| Crystal | Functional | Valence offset (film less substrate) [eV] |
|---|---|---|
| R-3m RbLaO2(0001) on P-4m2 Si3Ge(112) [diamond structure (110)] | ML-r²SCAN+rVV10 with HSE06 band edges | -0.48 |